# Learned estimates of DFT results for possibly hypothetical materials (not calculations)

We ran ML-DFT (r2SCAN) on Si–Mg–O–N glass (35.3 at.% Si, 2.7 at.% Mg, 39.7 at.% O and 22.3 at.% N) (remark: a learned potential made the glass) and found that its formation energy is -2.14 eV/atom.

We ran ML-r²SCAN+U on Ba8Mg8Cu7NiF56 (P21/c) and found that its formation energy is -3.12 eV per atom.

We ran ML-PBEsol with spin–orbit coupling on cubic Mn2 Pd1 Te4 (Fd-3m, cubic) and found that its resistivity at 300 K is 64 μΩ cm.

We ran ML-hybrid DFT (HSE06) on tetragonal La1 O1 Pd1 Sb1 (P4/nmm, tetragonal) and found that its estimated band gap is 0.00 eV.